Machine-learning estimates, not calculations

* monoclinic ZrO$_{2}$, C–K defect pair (C$_{\mathrm{i}}$–K$_{\mathrm{Zr}}$): ML-predicted HSE06 binding energy E$_{b}$ ((K$_{\mathrm{Zr}}$-C$_{\mathrm{i}}$) (q = -2) formed from K$_{\mathrm{Zr}}$ (q = -3) + C$_{\mathrm{i}}$ (q = +1), energy released on pairing) 1.36 eV
* ceria (CeO$_{2}$) [Fm$\bar{3}$m, No. 225], Na–F defect pair (Na$_{\mathrm{i}}$–F$_{\mathrm{i}}$): surrogate HSE06 binding energy E$_{b}$ ((F$_{\mathrm{i}}$-Na$_{\mathrm{i}}$) (q = +1) formed from F$_{\mathrm{i}}$ (q = 0) + Na$_{\mathrm{i}}$ (q = +1), energy released on pairing) 0.39 eV
* ferroelectric orthorhombic HfO$_{2}$, K–H defect pair (K$_{\mathrm{i}}$–H$_{\mathrm{i}}$): estimated HSE06 binding energy E$_{b}$ ((H$_{\mathrm{i}}$-K$_{\mathrm{i}}$) (q = +2) formed from H$_{\mathrm{i}}$ (q = +1) + K$_{\mathrm{i}}$ (q = +1), energy released on pairing) -0.05 eV
* zinc-blende GaP [F-43m], C on Ga's site next to interstitial N: estimated HSE06 binding energy E$_{b}$ ((C$_{\mathrm{Ga}}$-N$_{\mathrm{i}}$) (q = +1) formed from C$_{\mathrm{Ga}}$ (q = +1) + N$_{\mathrm{i}}$ (q = 0), energy released on pairing) 1.23 eV
* alpha-quartz SiO$_{2}$, N–Mg defect pair (N$_{\mathrm{i}}$–Mg$_{\mathrm{Si}}$): estimated HSE06 binding energy E$_{b}$ ((Mg$_{\mathrm{Si}}$-N$_{\mathrm{i}}$) (q = -3) formed from Mg$_{\mathrm{Si}}$ (q = -2) + N$_{\mathrm{i}}$ (q = -1), energy released on pairing) -1.48 eV
* beta-Ga$_{2}$O$_{3}$ [C2/m, No. 12], H–La defect pair (H$_{\mathrm{i}}$–La$_{\mathrm{Ga}}$): ML-predicted HSE06 binding energy E$_{b}$ (neutral defects, energy released on pairing) 0.18 eV
* rutile GeO$_{2}$ [P4$_{2}$/mnm, No. 136], Ti–Hf defect pair (Ti$_{\mathrm{Ge}}$–Hf$_{\mathrm{Ge}}$): surrogate HSE06 binding energy E$_{b}$ (Fermi level at the conduction band minimum, energy released on pairing) 0.1 eV
* ordered Hf$_{0.5}$Zr$_{0.5}$O$_{2}$ [Pc, No. 7], Mn–Ga defect pair (Mn$_{\mathrm{i}}$–Ga$_{\mathrm{Hf}}$), alloy with ordered site occupancy: ML-estimated HSE06 binding energy E$_{b}$ ((Ga$_{\mathrm{Hf}}$-Mn$_{\mathrm{i}}$) (q = -2) formed from Ga$_{\mathrm{Hf}}$ (q = -1) + Mn$_{\mathrm{i}}$ (q = -1), energy released on pairing) 0.43 eV
* α-Al2O3 [R-3c], Be on Al's site next to Si on Al's site: ML-HSE06 binding energy E$_{b}$ ((Be$_{\mathrm{Al}}$-Si$_{\mathrm{Al}}$) (q = -2) formed from Be$_{\mathrm{Al}}$ (q = -1) + Si$_{\mathrm{Al}}$ (q = -1), energy released on pairing) 0.02 eV
* ZnO, Li–Nb defect pair (Li$_{\mathrm{i}}$–Nb$_{\mathrm{Zn}}$): estimated HSE06 binding energy E$_{b}$ ((Nb$_{\mathrm{Zn}}$-Li$_{\mathrm{i}}$) (q = +4) formed from Nb$_{\mathrm{Zn}}$ (q = +3) + Li$_{\mathrm{i}}$ (q = +1), energy released on pairing) -1.32 eV
* anatase TiO$_{2}$, defect pair of vanadium in an interstitial position and F in an interstitial position: ML-HSE06 (remark: shallow levels aren't counted) trap level E$_{t}$ − E$_{v}$ (-/0) 3.51 eV
* 2H-WSe$_{2}$ [P6$_{3}$/mmc, No. 194], Li–Cu defect pair (Li$_{\mathrm{i}}$–Cu$_{\mathrm{i}}$): ML-estimated HSE06 (remark: shallow levels aren't counted) trap level E$_{t}$ − E$_{v}$ (+/2+) 0.94 eV
* 4H-SiC, Mn–Mn defect pair (Mn$_{\mathrm{i}}$–Mn$_{\mathrm{i}}$): estimated HSE06 binding energy E$_{b}$ ((Mn$_{\mathrm{i}}$-Mn$_{\mathrm{i}}$) (q = +4) formed from Mn$_{\mathrm{i}}$ (q = +2) + Mn$_{\mathrm{i}}$ (q = +2), energy released on pairing) -0.78 eV
* diamond cubic Si [Fd-3m], Ag on Si's site next to Ga on Si's site: estimated HSE06 binding energy E$_{b}$ ((Ag$_{\mathrm{Si}}$-Ga$_{\mathrm{Si}}$) (q = -1) formed from Ag$_{\mathrm{Si}}$ (q = 0) + Ga$_{\mathrm{Si}}$ (q = -1), energy released on pairing) 0.67 eV
* C [Fd-3m], Sn on C's site next to interstitial Ni: ML-predicted HSE06 (remark: shallow levels aren't counted) trap level E$_{t}$ − E$_{v}$ (0/+) 2.1 eV
* Si2N2O [Cmc21], Be on Si's site next to a vacancy of Si: estimated HSE06 (remark: shallow levels aren't counted) trap depth E$_{c}$ − E$_{t}$ (6-/5-) 1.3 eV